ML-r2SCAN+U predicts that the (100) surface of CoSn2NbO8 (space group Cmmm) (from the bulk band edges) has a valence band maximum below the vacuum level of 7.6 eV. ML-r2SCAN meta-GGA gives the (10-11) surface of SrIr2P2 (space group P3221) (from the bulk band edges) a valence band maximum below the vacuum level of 4.0 eV. ML-HSE06 hybrid DFT gives the (01-1) surface of Bi6TeO12 (space group P-1) (from the bulk band edges) a valence band maximum below the vacuum level of 6.0 eV. ML-HSE06 hybrid DFT gives the (110) surface of CaGaO(BO3) (space group Ccc2) (from the bulk band edges) a valence band maximum below the vacuum level of 7.3 eV. ML-HSE06 hybrid DFT predicts that the (110) surface of triclinic CaGe2O5 (from the bulk band edges) has a valence band maximum below the vacuum level of 8.1 eV. ML-r2SCAN meta-GGA gives the (10-10) surface of M-type barium hexagallate (from the bulk band edges) a valence band maximum below the vacuum level of 6.8 eV. ML-r2SCAN+rVV10 gives the (101) surface of Zn2CdTe3 (space group Cc) (from the bulk band edges) a valence band maximum below the vacuum level of 5.4 eV. ML-HSE06 hybrid DFT predicts that the (110) surface of Sr2CuF6 (space group Cmce) (from the bulk band edges) has a valence band maximum below the vacuum level of 7.8 eV. ML-HSE06 hybrid DFT predicts that the (10-2) surface of LaTa3O9 (space group P21/m) (from the bulk band edges) has a valence band maximum below the vacuum level of 8.0 eV. ML-HSE06 hybrid DFT gives the (010) surface of Ag2Zr(SeS3)2F2 (space group Cmce) (from the bulk band edges) a valence band maximum below the vacuum level of 5.9 eV. ML-r2SCAN meta-GGA gives the (101) surface of La2SnO5 (space group Pnma) (from the bulk band edges) a valence band maximum below the vacuum level of 5.8 eV. ML-HSE06 hybrid DFT predicts that the (01-15) surface of KGaO2 (potassium metagallate) (space group R-3m) (from the bulk band edges) has a valence band maximum below the vacuum level of 5.1 eV. ML-HSE06 hybrid DFT predicts that the (010) surface of Ba2ZnSi2O7 (space group C2/c) (from the bulk band edges) has a valence band maximum below the vacuum level of 4.6 eV. ML-HSE06 hybrid DFT predicts that the (110) surface of Mg2SiS4 (space group I-42m) (from the bulk band edges) has a valence band maximum below the vacuum level of 7.7 eV. ML-HSE06 hybrid DFT predicts that the (102) surface of Ca3Ga2O6 (space group P21/c) (from the bulk band edges) has a valence band maximum below the vacuum level of 6.1 eV. ML-HSE06 hybrid DFT gives the (01-18) surface of Cs4MgBi2 (space group R-3m) (from the bulk band edges) a valence band maximum below the vacuum level of 2.5 eV.